Surrogate-model predictions for possibly hypothetical materials

Compound & Space group & Functional & Plasmonic quality −ε1/ε2 at 633 nm \\
\hline
La$_5$Ga$_2$Sn$_2$ & Cmce & ML-r2SCAN & 0.03 \\
Mg15Nb2Ru23 & P1 & ML-r2SCAN & 0.14 \\
CrCo$_9$Te$_2$ & P4/mmm & ML-r2SCAN & 0.18 \\
Ti$_2$TaPd & P4/mmm & ML-r2SCAN & 0.37 \\
TiV$_7$MoPd$_4$Rh$_5$ & Amm2 & ML-r2SCAN & 0.07 \\
MnRh2Co & I4/mmm & ML-r2SCAN & 0.20 \\
Cu$_2$Au$_2$Zn$_3$ & C2/m & ML-r2SCAN & 1.92 \\
Ca3NiGa3Si2 & P-62m & ML-r2SCAN & 0.06 \\
CaPt6Bi & P-31m & ML-r2SCAN & 0.08 \\
La$_2$Cu$_4$InSi$_3$ & P-4m2 & ML-r2SCAN & 0.00 \\
Cr$_{32}$Ni$_3$Al & C2/m & ML-r2SCAN & 0.00 \\
La5Zr3Ta3V & Cmmm & ML-r2SCAN & 0.33 \\
Mn$_2$IrN & P6$_3$/mmc & ML-r2SCAN & 0.15 \\
RhInTl3 & C2/m & ML-r2SCAN & 0.23 \\
BaCa8Au4 & I4/m & ML-r2SCAN & 1.14 \\
Pd$_2$AuGa & Fm-3m & ML-r2SCAN & 0.61 \\